# Learned estimates of DFT results for known or invented materials (not simulated directly)

When the Al(110)/ML PtS2 junction is calculated with ML-r²SCAN+rVV10, the energy per unit area to separate the interface into unrelaxed slabs is 1.01 J/m2.
We ran ML-hybrid DFT (HSE06) on the (010) surface plane of La2ZnSnO6 (No. 14) (from the bulk band edges) and found that its VBM depth below vacuum is 6.92 eV.
When the In0.6875Al0.1875Ga0.125P/In0.625Al0.375As0.25P0.75 heterojunction, pseudomorphic on GaAs(001) is calculated with ML-HSE06 + spin-orbit coupling (remark: this method failed a lab check), the conduction-band offset (In0.625Al0.375As0.25P0.75 minus In0.6875Al0.1875Ga0.125P) is 0.10 eV.
We ran ML-r²SCAN+rVV10 with HSE06 band edges on monolayer arsenene on Cu(100) (remark: this method failed a lab check) and found that its Schottky barrier Φn is 0.70 eV.
When monolayer BiOI on Cd(0001) is calculated with ML-r²SCAN+rVV10 with HSE06 band edges (remark: this method failed a lab check), the Schottky barrier Φn is -0.49 eV.
When K2V3O8 (P4bm) is calculated with ML-hybrid DFT (HSE06), the high-frequency dielectric constant is 3.13.
We ran ML-DFT (PBEsol) on the (0001) surface plane of Y2Ni3Ga (No. 166) and found that its electron work function is 2.91 eV.
When the InxGa1−xP (x = 0.1875)/AlP heterojunction, pseudomorphic on GaP(110) is calculated with ML-HSE06 + spin-orbit coupling (remark: this method failed a lab check), the valence-band offset (In0.1875Ga0.8125P minus AlP) is 0.71 eV.
We ran ML-r²SCAN+D3 on a-Te-As (33 at.% As, balance Te) (remark: a learned potential made the glass) and found that its ΔEf is 0.12 eV atom⁻¹.
We ran ML-DFT (r2SCAN) on the (20-1) surface of AgHf6N3 (P21/m) and found that its γ_surf is 1.68 J/m2.
We ran ML-DFT (r2SCAN) on the (101) surface plane of strontium plumbate (SrPbO3) (No. 62) (from the bulk band edges) and found that its VBM depth below vacuum is 5.45 eV.
We ran ML-r²SCAN with HSE06 band edges on the V5Si3/AlN(0001) interface (remark: this method failed a lab check) and found that its Schottky barrier Φn is 2.40 eV.
We ran ML-HSE06 + spin-orbit coupling on the GaAs0.4375P0.4375Sb0.125/AlxGa1−xAs (x = 0.625) heterojunction, pseudomorphic on GaAs(001) (remark: this method failed a lab check) and found that its conduction-band offset (Al0.625Ga0.375As minus GaAs0.4375P0.4375Sb0.125) is 0.07 eV.
When YO2 (No. 14) is calculated with ML-DFT (r2SCAN) (remark: without LO-TO splitting), the ω_max(Γ) is 884 1/cm.
We ran ML-r²SCAN+rVV10 on InBaF3 (No. 36) and found that its estimated energy gap is 2.55 eV.
When Y3Zn3Ge (No. 44) is calculated with ML-DFT (r2SCAN), the bulk resistivity at room temperature is 68 uOhm cm.
When amorphous Sn60Ge25Lu15 oxide is calculated with ML-r²SCAN+rVV10 (remark: a learned potential made the glass), the Young's modulus is 110 GPa.
When amorphous As30Sb6Se41Te23 is calculated with ML-r²SCAN+D3 (remark: a learned potential made the glass), the ΔEf is 0.01 eV atom⁻¹.
We ran ML-r²SCANh on MgZnTeSe (No. 229) (remark: without LO-TO splitting) and found that its ω_max(Γ) is 233 1/cm.
When Rb4Lu4Zn4Te9Se3 (No. 1) is calculated with ML-r²SCAN+rVV10, the directionally averaged lattice thermal conductivity κl at room temperature for a monoisotopic composition (Peierls–Boltzmann equation, r2SCAN) is 0.73 W/(m K).
We ran ML-r²SCAN, quasi-harmonic to first order on TaAg8N7O24 (No. 194) and found that its αV/3 at room temperature (r2SCAN) is 18.1 ppm/K.
We ran ML-DFT (r2SCAN) on the TiAl/Ga2AsSb(001) interface and found that its interface energy is 0.47 J/m2.
We ran ML-r²SCAN+rVV10 on amorphous indium hafnium tungsten oxide (In0.61Hf0.24W0.15O1.845) (remark: a learned potential made the glass) and found that its Young's modulus is 102 GPa.
When Cs6Po2Se (No. 71) is calculated with ML-r²SCAN+rVV10, the hole effective mass mh* is 4.5 m₀.